crystal  space group  theory  hole effective mass [m_e]
V5O6  R-3  ML-r2SCAN+U  6